Estimated by a model fitted to DFT

formula & symmetry & system & functional & result \\
\hline
α-Al2O3 & - & magnesium replacing an aluminum atom next to sulfur on the oxygen site & ML-estimated HSE06 & charge-conserving binding energy for Mg_Al(-1) + S_O(+1) → Mg_Al–S_O(0) 0.78 eV \\
Hf0.5Zr0.5O2 in hafnia's polar orthorhombic form, with Hf and Zr in alternate (001) planes & - & Ga on Zr's site next to La on Hf's site & ML-estimated HSE06 & binding energy for E_F pinned at the conduction band's bottom -0.14 eV \\
HfO2 & Pca21 & Nb on Hf's site next to Sr on Hf's site & ML-predicted HSE06 & neutral complex dissociation energy 2.98 eV \\
3C-GaP & - & Zn on Ga's site next to interstitial Mn & ML-estimated HSE06 & complex binding energy, Zn_Ga(-1) + Mn_i(+1) → Zn_Ga–Mn_i(0) 0.7 eV \\
bromellite (BeO) & - & single Mg atom replacing Be in the first coordination shell of Ge substituting for Be & estimated HSE06 & pair binding energy for a Fermi level at the valence band's top -0.36 eV \\
InGaZnO4 & P2/m & As substituting for Zn paired with an extra, interstitial H atom, an ordered alloy & ML-predicted HSE06 & association energy for As_Zn(+3) + H_i(+1) → As_Zn–H_i(+4) -0.88 eV \\
α-quartz SiO2 & - & first-neighbour pair formed by substitutional K on the Si site and a single K interstitial & estimated HSE06 & pair binding energy for a Fermi level at the valence band's top -0.09 eV \\
C & Fd-3m & Be_C-Li_i complex & surrogate HSE06 & binding energy of the pair in charge state +1 2.17 eV \\
4H-SiC & - & Bi on C's site next to Nb on C's site & ML-predicted HSE06 & binding energy associated with Bi_C(+1) + Nb_C(+1) → Bi_C–Nb_C(+2) 0.01 eV \\
wurtzite GaN & P63mc & nearest-neighbour configuration of Mn at an interstitial site and one Na atom in place of a host Ga atom & ML-HSE06 & binding energy (positive if they attract) (Na_Ga(-1) + Mn_i(+2) → Na_Ga–Mn_i(+1)) 3.32 eV \\
germanium & - & complex of interstitial N and one Sn atom in place of a host Ge atom at nearest-neighbour separation & ML-predicted HSE06 & fixed-charge binding energy for Sn_Ge(0) + N_i(0) → Sn_Ge–N_i(0) 0.2 eV \\
zinc-blende BAs & - & Mg on B's site next to interstitial Fe & ML-estimated HSE06 & binding energy for all-neutral constituents 1.81 eV \\